| Formula | Functional | Remark | Result |
|---|---|---|---|
| Al₀.₆₈₇₅Ga₀.₃₁₂₅As₀.₁₂₅P₀.₈₇₅/Ga₀.₁₈₇₅Al₀.₈₁₂₅P heterojunction, pseudomorphic on AlP(001) | ML-HSE06+SOC | this method failed a lab check | CBO (Al₀.₈₁₂₅Ga₀.₁₈₇₅P − Al₀.₆₈₇₅Ga₀.₃₁₂₅As₀.₁₂₅P₀.₈₇₅) -0.08 eV |
| Si0.28125Ge0.71875/In0.75Al0.25As on Si0.5Ge0.5(001) | ML-HSE06+SOC | this method failed a lab check | CBO (In₀.₇₅Al₀.₂₅As − Si₀.₂₈₁₂₅Ge₀.₇₁₈₇₅) -0.24 eV |
| In₀.₅₆₂₅Al₀.₃₁₂₅Ga₀.₁₂₅P/Al₀.₄₃₇₅In₀.₅₆₂₅P heterojunction, pseudomorphic on GaAs(001) | ML-HSE06+SOC | this method failed a lab check | CBO (In₀.₅₆₂₅Al₀.₄₃₇₅P − In₀.₅₆₂₅Al₀.₃₁₂₅Ga₀.₁₂₅P) -0.08 eV |
| Ga₀.₇₅In₀.₂₅As/ZnSe heterojunction, pseudomorphic on Si₀.₇₅Ge₀.₂₅(001) | ML-HSE06+SOC | this method failed a lab check | CBO (ZnSe − In₀.₂₅Ga₀.₇₅As) 0.28 eV |
| In0.875Ga0.125As/In0.3125Al0.1875Ga0.5As0.4375P0.5625 on GaSb(001) | ML-HSE06+SOC | this method failed a lab check | CBO (In₀.₃₁₂₅Al₀.₁₈₇₅Ga₀.₅As₀.₄₃₇₅P₀.₅₆₂₅ − In₀.₈₇₅Ga₀.₁₂₅As) 0.55 eV |
| AlP₀.₄₃₇₅As₀.₅₆₂₅/In₀.₀₆₂₅Al₀.₄₃₇₅Ga₀.₅As₀.₁₈₇₅P₀.₈₁₂₅ heterojunction, pseudomorphic on GaAs(001) | ML-HSE06+SOC | this method failed a lab check | CBO (In₀.₀₆₂₅Al₀.₄₃₇₅Ga₀.₅As₀.₁₈₇₅P₀.₈₁₂₅ − AlAs₀.₅₆₂₅P₀.₄₃₇₅) 0.13 eV |
| MgS0.3125Te0.6875/InAs on CdTe(110) | ML-HSE06+SOC | this method failed a lab check | CBO (InAs − MgS₀.₃₁₂₅Te₀.₆₈₇₅) -1.58 eV |
| Al₀.₁₂₅In₀.₈₇₅P/Al₀.₀₆₂₅Ga₀.₉₃₇₅As₀.₉₃₇₅Sb₀.₀₆₂₅ heterojunction, pseudomorphic on AlAs(001) | ML-HSE06+SOC | this method failed a lab check | CBO (Al₀.₀₆₂₅Ga₀.₉₃₇₅As₀.₉₃₇₅Sb₀.₀₆₂₅ − In₀.₈₇₅Al₀.₁₂₅P) -0.03 eV |
| Ga₀.₀₆₂₅In₀.₉₃₇₅As/InP heterojunction, pseudomorphic on GaP(110) | ML-HSE06+SOC | this method failed a lab check | CBO (InP − In₀.₉₃₇₅Ga₀.₀₆₂₅As) 0.42 eV |
| In₀.₂₅Al₀.₇₅As₀.₆₂₅Sb₀.₃₇₅/Al₀.₉₃₇₅Ga₀.₀₆₂₅As₀.₆₂₅P₀.₃₇₅ heterojunction, pseudomorphic on GaSb(001) | ML-HSE06+SOC | this method failed a lab check | CBO (Al₀.₉₃₇₅Ga₀.₀₆₂₅As₀.₆₂₅P₀.₃₇₅ − In₀.₂₅Al₀.₇₅As₀.₆₂₅Sb₀.₃₇₅) -0.46 eV |
| GaP₀.₁₈₇₅As₀.₈₁₂₅/ZnSe heterojunction, pseudomorphic on In₀.₁₈₇₅Ga₀.₈₁₂₅As(110) | ML-HSE06+SOC | this method failed a lab check | CBO (ZnSe − GaAs₀.₈₁₂₅P₀.₁₈₇₅) 0.11 eV |
| Ga₀.₆₂₅Al₀.₃₇₅Sb/In₀.₃₇₅Al₀.₆₂₅As₀.₅Sb₀.₅ heterojunction, pseudomorphic on CdTe(110) | ML-HSE06+SOC | this method failed a lab check | CBO (In₀.₃₇₅Al₀.₆₂₅As₀.₅Sb₀.₅ − Al₀.₃₇₅Ga₀.₆₂₅Sb) -0.23 eV |
| Hg0.3125Zn0.6875Se/Zn0.25Mg0.75Se on ZnTe(001) | ML-HSE06+SOC | this method failed a lab check | CBO (Zn₀.₂₅Mg₀.₇₅Se − Hg₀.₃₁₂₅Zn₀.₆₈₇₅Se) 1.11 eV |
| Al₀.₀₆₂₅Ga₀.₉₃₇₅As₀.₉₃₇₅Sb₀.₀₆₂₅/In₀.₁₂₅Ga₀.₈₇₅As₀.₇₅Sb₀.₂₅ heterojunction, pseudomorphic on GaSb(001) | ML-HSE06+SOC | this method failed a lab check | CBO (In₀.₁₂₅Ga₀.₈₇₅As₀.₇₅Sb₀.₂₅ − Al₀.₀₆₂₅Ga₀.₉₃₇₅As₀.₉₃₇₅Sb₀.₀₆₂₅) 0.03 eV |
| Si₀.₆₈₇₅Ge₀.₂₅Sn₀.₀₆₂₅/Ge heterojunction, pseudomorphic on Si₀.₅Ge₀.₅(110) | ML-HSE06+SOC | this method failed a lab check | CBO (Ge − Si₀.₆₈₇₅Ge₀.₂₅Sn₀.₀₆₂₅) 0.21 eV |
| Si0.75Ge0.25/Si0.46875Ge0.53125 on Ge(110) | ML-HSE06+SOC | this method failed a lab check | CBO (Si₀.₄₆₈₇₅Ge₀.₅₃₁₂₅ − Si₀.₇₅Ge₀.₂₅) 0.18 eV |
| GaP/Ge₀.₅₃₁₂₅Si₀.₄₆₈₇₅ heterojunction, pseudomorphic on Ge(001) | ML-HSE06+SOC | this method failed a lab check | CBO (Si₀.₄₆₈₇₅Ge₀.₅₃₁₂₅ − GaP) -0.16 eV |
| In₀.₁₈₇₅Ga₀.₈₁₂₅As₀.₆₂₅Sb₀.₃₇₅/Mg₀.₈₇₅Hg₀.₁₂₅S heterojunction, pseudomorphic on AlP(001) | ML-HSE06+SOC | this method failed a lab check | CBO (Hg₀.₁₂₅Mg₀.₈₇₅S − In₀.₁₈₇₅Ga₀.₈₁₂₅As₀.₆₂₅Sb₀.₃₇₅) 0.10 eV |
| In₀.₁₈₇₅Al₀.₁₈₇₅Ga₀.₆₂₅N/In₀.₁₈₇₅Al₀.₅₆₂₅Ga₀.₂₅N heterojunction, pseudomorphic on GaN(101̄0) | ML-HSE06+SOC | this method failed a lab check | CBO (In₀.₁₈₇₅Al₀.₅₆₂₅Ga₀.₂₅N − In₀.₁₈₇₅Al₀.₁₈₇₅Ga₀.₆₂₅N) 0.34 eV |
| InP/In₀.₆₈₇₅Ga₀.₃₁₂₅As₀.₅P₀.₅ heterojunction, pseudomorphic on Zn₀.₄₃₇₅Cd₀.₅₆₂₅Se(110) | ML-HSE06+SOC | this method failed a lab check | CBO (In₀.₆₈₇₅Ga₀.₃₁₂₅As₀.₅P₀.₅ − InP) -0.19 eV |
| MgTe₀.₅S₀.₅/GaSb heterojunction, pseudomorphic on InAs₀.₇₅P₀.₂₅(110) | ML-HSE06+SOC | this method failed a lab check | CBO (GaSb − MgS₀.₅Te₀.₅) -0.35 eV |
| GaAs/Sn₀.₀₆₂₅Ge₀.₉₃₇₅ heterojunction, pseudomorphic on GaAs₀.₇₅Sb₀.₂₅(001) | ML-HSE06+SOC | this method failed a lab check | CBO (Ge₀.₉₃₇₅Sn₀.₀₆₂₅ − GaAs) -0.11 eV |
| GaSb₀.₃₁₂₅As₀.₆₈₇₅/Cd₀.₃₁₂₅Zn₀.₆₈₇₅Se heterojunction, pseudomorphic on InP(001) | ML-HSE06+SOC | this method failed a lab check | CBO (Zn₀.₆₈₇₅Cd₀.₃₁₂₅Se − GaAs₀.₆₈₇₅Sb₀.₃₁₂₅) 0.02 eV |
| In₀.₆₂₅Al₀.₃₇₅As₀.₅₆₂₅Sb₀.₄₃₇₅/Ga₀.₈₇₅Al₀.₁₂₅Sb heterojunction, pseudomorphic on GaSb(110) | ML-HSE06+SOC | this method failed a lab check | CBO (Al₀.₁₂₅Ga₀.₈₇₅Sb − In₀.₆₂₅Al₀.₃₇₅As₀.₅₆₂₅Sb₀.₄₃₇₅) 0.34 eV |